Machine-learning estimates, not calculations

crystal; method; remark; ideal work of separation (W_sep) [J m⁻²]
SrHg(111)/germanium(110) junction; surrogate r²SCAN+rVV10; this method failed a lab check: work of separation; 1.67
thorium monophosphide (100)/B13C2(01-15) junction; surrogate r²SCAN+rVV10; -; 2.61
rhombohedral lanthanum aluminate (10-14)/Ca3Ti2O7(100) junction; surrogate r²SCAN+rVV10; -; 0.85
P-3m1 TiS2(0001) on P-3m1 CaI2(0001); surrogate r²SCAN+rVV10; -; 0.22
tungsten mononitride (10-12)/sodium(110) junction; surrogate r²SCAN+rVV10; -; 1.53
strontium(0001)/TbZn(111) junction; surrogate r²SCAN+rVV10; -; 1.4
tungsten carbide (10-10)/zirconium(0001) junction; surrogate r²SCAN+rVV10; -; 5.52
Pbam Ru5Si3(110) on Pm-3m HfRu(110); surrogate r²SCAN+rVV10; -; 4.55